Approximate values from a learned model for known or invented materials:

We ran ML-r²SCAN+rVV10 with HSE06 band edges on R-3m YOF(01-12) on R-3m Ba3As2O8(0001) and found that its valence offset (film less substrate) is -0.98 eV. We ran ML-r²SCAN+rVV10 on K2MgSnS4 (space group I-4) (remark: without LO-TO splitting) and found that its highest zone-center phonon frequency is 388 cm-1. We ran ML-r²SCAN+U on Mg3Cu9B2P6O30 (space group R-3m) and found that its hole mass is 8.5 m_e. When K11Rb15Na3H29 (space group C2/m) is calculated with ML-DFT-HSE06, the estimated band gap is 3.79 eV. We ran ML-r²SCAN with HSE06 band edges on the La5Si3–AlN(0001) interface (remark: this method failed a lab check) and found that its electron barrier is 2.08 eV. When GdNiPd3(131) surface (space group Cmmm) is calculated with ML-r²SCAN+rVV10, the surface energy is 1.79 J/m2. We ran ML-r²SCAN+rVV10 on the OsB2(210) (ruthenium diboride structure)–Pb(111) interface (remark: this method failed a lab check) and found that its work of separation is 1.60 J/m². We ran ML-DFT-r2SCAN on Ag2Zn7Ga2 (space group C2/m) and found that its formation energy is 0.06 eV/atom. We ran ML-r²SCAN+U, with HSE06's ε∞ on Al4Zr3O12 (space group P4/nbm) and found that its static dielectric constant is 15.5. When Li3Bi(C6H4S3Ti)4·4H2O (space group P1) is calculated with ML-r²SCAN+D4, the estimated band gap is 1.33 eV. We ran ML-DFT-r2SCAN on Li3LaAs2 (space group Pmn21) (at T = 300 K) and found that its isotopically pure lattice thermal conductivity is 2.60 W/(m K). When the YNiSb(110)/Si(100) interface is calculated with ML-r²SCAN+rVV10 with HSE06 band edges, the valence offset (film less substrate) is 0.33 eV. We ran ML-DFT-r2SCAN on Na3Ni2PuSe6 (space group C2/m) and found that its plasma frequency is 0.95 eV. When a beryllium atom occupying an aluminum lattice site (Be_Al) in SrAl2S4 (space group Fddd) (growth conditions giving the lowest defect formation energy) is calculated with ML-r²SCAN with HSE06 band edges (remark: further charges may be stable), the formation energy with Fermi level in mid gap is 0.08 eV. When Fe2Cu2Be15 (space group R-3m) is calculated with ML-DFT-r2SCAN, the shear modulus is 130 GPa. When CaMg2BSe4(31-1) surface (space group C2/c) is calculated with ML-DFT-r2SCAN, the ionization energy is 4.49 eV. We ran ML-DFT-r2SCAN on HfTi2Nb4Fe(010) surface (space group C2/m) and found that its work function is 4.39 eV. When P63/mcm Y5Si3(0001) on Fm-3m Co2FeGa(100) is calculated with ML-r²SCAN+rVV10 (remark: this method failed a lab check), the work of separation is 3.66 J/m². When Ba2H3F (space group Pmc21) is calculated with ML-DFT-r2SCAN, the mean electron effective mass is 0.99 m_e. When YV2ZnC (space group P4/mmm) is calculated with ML-DFT-r2SCAN, the shear modulus is 85 GPa. We ran ML-DFT-r2SCAN on Heusler Cu2ScAl and found that its phonon-limited resistivity at 300 K is 14.5 μΩ cm. We ran ML-r²SCAN+rVV10 on amorphous Si40Hf31Co29 oxynitride with 50% N (remark: a learned potential made the glass) and found that its formation energy is -2.01 eV/atom. When amorphous Hf62N23Si15 is calculated with ML-DFT-r2SCAN (remark: a learned potential made the glass), the formation energy is -0.89 eV/atom. When OTaC2 (space group P42/mmc) is calculated with ML-r²SCAN, from the Fermi surface, the mean plasma frequency is 4.90 eV.